Approximate values from a learned model for real and hypothetical materials.

ML-r2SCAN with hybrid band edges gives amorphous Al0.9Lu0.1O1.5 on monolayer MoSe2 (remark: a learned potential made the glass; this method failed a lab check) a conduction band offset (Al₀.₉Lu₀.₁O₁.₅ relative to MoSe₂) of 1.84 eV.

ML-r2SCAN with hybrid band edges predicts that the amorphous Si₀.₇Ge₀.₃O₂–1L-WSe₂ interface (remark: a learned potential made the glass; this method failed a lab check) has a conduction band offset (Si₀.₇Ge₀.₃O₂ relative to WSe₂) of 1.46 eV.

ML-r2SCAN with hybrid band edges gives the amorphous Ca₀.₇Be₀.₃Te–GaN interface (remark: a learned potential made the glass; this method failed a lab check) a conduction band offset (Ca₀.₇Be₀.₃Te₁ relative to GaN) of 1.34 eV.

ML-r2SCAN with hybrid band edges predicts that the amorphous Hf₀.₆Ta₀.₄Te₂.₂–4H-SiC interface (remark: a learned potential made the glass; this method failed a lab check) has a conduction band offset (Hf₀.₆Ta₀.₄Te₂.₂ relative to 4H-SiC) of 0.48 eV.

ML-r2SCAN with hybrid band edges predicts that amorphous Ho0.6Hf0.4O1.7 on monolayer MoS2 (remark: a learned potential made the glass; this method failed a lab check; 4f levels left out) has a conduction band offset (Ho₀.₆Hf₀.₄O₁.₇ relative to MoS₂) of 3.21 eV.

ML-r2SCAN with hybrid band edges predicts that the amorphous HfO₁.₂₂N₀.₅₂–Si interface (remark: a learned potential made the glass; this method failed a lab check) has a conduction band offset (Hf₁O₁.₂₂N₀.₅₂ relative to Si) of 1.00 eV.

ML-r2SCAN with hybrid band edges predicts that amorphous Ga0.5Sc0.5O1.93Hf0.21 on GaN (remark: a learned potential made the glass; this method failed a lab check) has a conduction band offset (Ga₀.₅Sc₀.₅O₁.₉₃Hf₀.₂₁ relative to GaN) of 1.41 eV.

ML-r2SCAN with hybrid band edges predicts that the amorphous Mg₀.₇Ho₀.₃O₁.₁₅–GaN interface (remark: a learned potential made the glass; this method failed a lab check; 4f levels left out) has a conduction band offset (Mg₀.₇Ho₀.₃O₁.₁₅ relative to GaN) of 1.03 eV.